# Predictions of a model fitted to DFT (not first-principles results)

(0001) Co3GeSc4 surface in P63/mmc / ML-r2SCAN / surface energy per unit area 1.5 J/m²
Sc2C in P-31m, (11-20) surface / ML-r2SCAN / r²SCAN adsorption energy of O -3.9 eV
O3Te2 in Pm-3n / ML-r2SCAN / intrinsic resistivity at 300 K 54 micro-ohm cm
CsOH bilayer / ML-r²SCAN+rVV10 (remark: this method failed a lab check) / separation energy per unit area 0.38 J/m²
YPb3 on AlGaN2(000-1) / ML-r²SCAN with HSE06 band edges (remark: this method failed a lab check) / n-SBH 1.8 eV
Bi2Mg2O5 in P-1 / ML-r2SCAN / ε_∞ (r2SCAN) 4.6
Ir(001) on KBr(110) (rock salt structure) / ML-r²SCAN+rVV10 with HSE06 band edges / n-SBH 2.5 eV
Cu2Se3Si in Imm2 / ML-r²SCAN+rVV10 / bulk modulus B_0 76 GPa
Fm-3m Mg2Sn(110) on P3221 SiO2(10-10) / ML-r²SCAN+rVV10 (remark: this method failed a lab check) / work of separation per unit area 2.1 J/m²
MgNbO3 in Cmcm, Mg and Nb on each other's sites, charge: 0 / ML-r2SCAN / site-exchange energy for two neighboring atoms 2.4 eV
amorphous magnesium yttrium germanium oxide (Mg0.53Y0.33Ge0.14O1.305) / an ML model of a learned potential / volumetric mass density 4.0 g/cc
(101) Ba3O5Si surface in P4/mmm / ML-r2SCAN / E_vac − E_VBM 4.0 eV
TaBiO3 in Imm2 / ML-r2SCAN / formation energy -2.3 eV atom⁻¹
glassy Si-C-N (27 at.% C and 7 at.% N, balance Si, mass density 2.484 g cm⁻³) / ML-r2SCAN (remark: a learned potential made the glass) / ε(0) 16
Sc3RuC4/Si(111) interface, with In segregation / ML-r2SCAN / interface energy per unit area 0.4 J/m²
interface of β-Al0.75In0.5Ga0.75O3 with β-In0.25Ga1.75O3, coherently strained to (010)-oriented β-In0.25Ga1.75O3 / an ML model of a dielectric-dependent hybrid with spin–orbit coupling (remark: this method failed a lab check) / ΔE_c (β-In0.25Ga1.75O3 relative to β-Al0.75In0.5Ga0.75O3) -0.2 eV